A fitted model's guesses for possibly hypothetical materials (not calculations):

Task: estimate the ML-r2SCAN meta-GGA result for Ca8NpZn8I7O48 in P-1.
Answer: magnetization 0.031 T

Q: What does ML-r2SCAN meta-GGA give for Ti2CoWGe2 in P2?
A: The stiffness matrix element C$_{66}$ is 110.6 GPa.

Q: What does ML-r2SCAN meta-GGA give for LaCu$_2$V$_4$Ge in P4/nmm, No. 129?
A: The E is 108 GPa.

Task: estimate the ML-r2SCAN meta-GGA result for SrLaAu$_2$ in P4/mmm, No. 123.
Answer: negative ratio of transverse to axial strain 0.332

Task: estimate the ML-r2SCAN meta-GGA result for Y3Ru4Sn2Si4 in P4/mmm.
Answer: largest atomic magnetic moment 0.130 Bohr magnetons

Task: estimate the ML-r2SCAN meta-GGA result for ordered Hf$_{0.5}$Zr$_{0.5}$Si$_{0.25}$Ge$_{0.75}$ in P2$_1$/m, No. 11.
Answer: F$_{vib}$(50 K) 34.3 meV per atom

Q: What does ML-r2SCAN meta-GGA give for LaNi$_4$Ga$_2$Al in R$\bar{3}$m, No. 166?
A: The absorptive part of the interband relative permittivity at 1.25 eV is 26.4.

Q: What does ML-r²SCAN+rVV10 give for La$_3$SbS$_2$ in P$\bar{3}$m1, No. 164?
A: The average interband ε₂ between 800 and 2500 nm is 13.6.